Surrogate-model predictions

When Pmmn RuB2(001) on F-43m ZnTe(110) is calculated with estimated r2SCAN+rVV10 (remark: this method failed a lab check: work of separation), the work of separation per unit area is 1.56 J/m^2.
We ran estimated r2SCAN+rVV10 on P-3m1 CaI2(0001) on R-3m LaCuO2(01-12) and found that its work of separation per unit area is 0.25 J/m^2.
We ran estimated r2SCAN+rVV10 on Fd-3m LaMg2(110) on Fm-3m TiN(100) and found that its work of separation per unit area is 1.65 J/m^2.
We ran estimated r2SCAN+rVV10 on the HgIn (01-12)/lithium iodide (100) interface (remark: this method failed a lab check: work of separation) and found that its work of separation per unit area is 0.35 J/m^2.
When the tantalum carbide (100)/iridium oxide (110) interface is calculated with estimated r2SCAN+rVV10, the work of separation per unit area is 2.88 J/m^2.
We ran estimated r2SCAN+rVV10 on the aluminum antimonide (110)/gallium phosphide (110) interface and found that its work of separation per unit area is 0.89 J/m^2.
We ran estimated r2SCAN+rVV10 on the tantalum disilicide (10-10)/BaNbO3 (110) interface and found that its work of separation per unit area is 1.94 J/m^2.
We ran estimated r2SCAN+rVV10 on Ag(001) on IrSi(011) (MnP structure) (remark: this method has passed no lab check, and failed one on pairs that react) and found that its interface separation energy is 2.28 J/m^2.
We ran estimated r2SCAN+rVV10 on the CsS (011)/lanthanum phosphide (100) interface and found that its work of separation per unit area is 0.26 J/m^2.
We ran estimated r2SCAN+rVV10 on Pnma SrH2(001) on P4mm BaTiO3(100) and found that its work of separation per unit area is 1.49 J/m^2.
We ran estimated r2SCAN+rVV10 on the lithium chloride (100)/perovskite calcium stannate (010) interface and found that its work of separation per unit area is 0.71 J/m^2.
When the titanium monosilicide (001)/SrAu2O4 (112) interface is calculated with estimated r2SCAN+rVV10 (remark: this method failed a lab check: work of separation), the work of separation per unit area is 3.64 J/m^2.
When Fm-3m YH2(110) on Pm-3n Nb3Ge(110) is calculated with estimated r2SCAN+rVV10, the work of separation per unit area is 2.6 J/m^2.
When Fm-3m NiSi2(110) on P6/mmm TaB2(10-11) is calculated with estimated r2SCAN+rVV10, the work of separation per unit area is 2.3 J/m^2.
We ran estimated r2SCAN+rVV10 on the Nb2B3 (010)/barium dititanate (001) interface (remark: this method failed a lab check: work of separation) and found that its work of separation per unit area is 1.25 J/m^2.
We ran estimated r2SCAN+rVV10 on the ruthenium (0001)/holmium monosulfide (100) interface and found that its work of separation per unit area is 2.43 J/m^2.